Estimated by a model fitted to DFT

Task: estimate the surrogate HSE06 result for the Ag_Si-S_Si complex in 4H-SiC (remark: shallow levels aren't counted).
Answer: location of ε(+2/+1) above the valence band edge 0.08 eV